Surrogate-model predictions

compound & symmetry & system & functional & remark & result \\
\hline
HfZrO4 & Pc & Li_Zr-Ti_Zr pair, an ordered alloy & ML-predicted HSE06 & shallow levels aren't counted & -3/-4 charge-state transition energy above the VBM 4.4 eV \\
tetragonal ZrO2 & - & interstitial C atoms, q = 0 & ML-estimated r2SCAN & - & diffusion barrier 1.69 eV \\
diamond-cubic Ge & Fd-3m & Sb replacing a Ge atom next to a Cu atom at an interstitial site & ML-HSE06 & shallow levels aren't counted & (+2/0) level measured from the valence band maximum 0.64 eV \\
monoclinic HfO2 & - & Ba in place of one Hf atom paired with the Hf vacancy & ML-predicted HSE06 & shallow levels aren't counted & transition level above valence band (0/-2) 1.79 eV \\
Si3N4 & - & S interstitial, q = +2, β-phase & surrogate r2SCAN & - & migration barrier 0.66 eV \\
rock-salt MgO & - & substitutional Se on the O sublattice paired with a Mg vacancy & ML-HSE06 & shallow levels aren't counted & transition level above valence band (+2/+1) 1.31 eV \\
Al2O3 & C2/m & interstitial Y diffusion, θ-phase, charge +1 & estimated r2SCAN & - & energy barrier for diffusion (excluding formation) 1.19 eV \\
GaSb & F-43m & Si on interstitial sites with charge +2, zinc-blende & ML-estimated HSE06 & - & migration barrier 1.17 eV \\
wurtzite ZnO & P63mc & Mg-on-Zn substitution with one P atom in place of a host Zn atom as its nearest neighbour & estimated HSE06 & - & binding energy of the complex formed via Mg_Zn(0) + P_Zn(+1) → Mg_Zn–P_Zn(+1) 0.12 eV \\
4H-SiC & P63mc & nearest-neighbor pair of a gold atom occupying a silicon site and aluminum replacing a silicon atom & ML-predicted HSE06 & - & binding energy (positive if they attract) (Al_Si(0) + Au_Si(0) → Al_Si–Au_Si(0)) 0.49 eV \\
β-Ga2O3 & - & Co_i-Na_i pair & surrogate HSE06 & - & binding energy of the neutral pair -0.28 eV \\
InGaZnO4 & P2/m & substitutional F on the O site next to Ta occupying one Ga site, an ordered alloy & surrogate HSE06 & shallow levels aren't counted & +3/+1 level relative to the VBM 2.97 eV \\